Estimates, from a fitted model

# ML-estimated zero-frequency dielectric constant; ML-estimated energy gap [eV]; ML-estimated formation enthalpy [eV/atom]
Fe2S3 (Pbcn) is 18.6 0.79 -0.53
Co2AsO4F is 8.4 3.6 -1.6
CaSn(GeO3)3 is 9.2 4.7 -2.2
Ca2ZnTeO6 is 14.8 4.3 -2.4
Sn3Bi2S9 is 27.6 1.4 -0.47
GdCrN3 is 23.7 1.1 -1.0
PbZr0.63Ti0.37O3 is 214 3.7 -2.6
La0.3Ca0.7MnO3 is 30.1 1.6 -2.7